Output of a DFT surrogate for materials that may not exist (not simulated directly)

1. Bi3KLi2Se6 in #41: ML-r2SCAN+rVV10 hole mass 0.7 m_e
2. Lu2O5Zr in #63: ML-r²SCAN hole mass 1.8 m_e
3. AlO6TaTi in #102: ML-r²SCAN hole mass 1.7 m_e
4. Gd2O8PdSr3 in #12: ML-r²SCAN hole mass 2.6 m_e
5. CdCu3O15P4 in #14: ML-r2SCAN+U hole mass 6 m_e
6. Ca2S7Sb2 in #74: ML-r²SCAN hole mass 0.9 m_e
7. I10Lu6Pt in #2: ML-r2SCAN+rVV10 hole mass 1.3 m_e
8. CdCl3KTe2W in #146: ML-r2SCAN+rVV10 hole mass 2.0 m_e
9. C12H12Cl4Li2N6 in #15: ML-r2SCAN+rVV10 hole mass 6 m_e
10. Cs2RbSrBi2Sb in P21: ML-r2SCAN+rVV10 hole mass 2.0 m_e
11. Ba2CsGeLuS13Sn4 in #8: ML-HSE06 with spin-orbit coupling where it matters, averaged at 300 K, over all directions mean hole mass in HSE06 2.8 mₑ
12. BaCl2F8 in #97: ML-r²SCAN hole mass 14 m_e
13. ZnCrP2O7 in P-1: ML-r2SCAN+U hole mass 22 m_e
14. Ca2MnO6Sb in #11: ML-r2SCAN+U hole mass 3 m_e
15. Cu2(CH4N2O)(CN)2 in #4: ML-r²SCAN hole mass 2.9 m_e
16. Ba4RaO5 in I4/m: ML-r2SCAN, averaged at 300 K, over all directions mean hole mass 1.1 mₑ
17. B2GaNa3O6 in #156: ML-r²SCAN hole mass 4 m_e
18. AsBO4WZn in #146: ML-r2SCAN+U hole mass 1.4 m_e
19. Br4FrRe in #61: ML-r2SCAN+rVV10 hole mass 13 m_e
20. LaLiN4Ti2 in #63: ML-r²SCAN hole mass 0.8 m_e
21. Y4TiS4O4 in C2/c: ML-r²SCAN hole mass 1.0 m_e
22. CdO8Sr7 in #225: ML-r²SCAN hole mass 1.9 m_e
23. Ca3O8V2 in #12: ML-r2SCAN+rVV10 hole mass 3.0 m_e
24. PdSiTe3 in #12: ML-r2SCAN+rVV10 hole mass 0.8 m_e
25. La4MnOS6 in #8: ML-r²SCAN hole mass 4 m_e
26. Mo3O19P5Tl2 in #11: ML-r2SCAN+U hole mass 6 m_e
27. C6H16In2N2Se5 in #15: ML-r2SCAN+rVV10 hole mass 6 m_e
28. Cl2H26N2O8Si36 in #5: ML-r2SCAN+rVV10 hole mass 2.5 m_e
29. BeSe in #186: ML-HSE06 with spin-orbit coupling where it matters, averaged at 300 K, over all directions mean hole mass in HSE06 0.6 mₑ
30. IrSnTe in #14: ML-r²SCAN hole mass 0.3 m_e
31. Cs2PtSe12Te4 in #117: ML-r2SCAN+rVV10 hole mass 1.3 m_e
32. I4LaNa in #10: ML-r2SCAN+rVV10 hole mass 1.5 m_e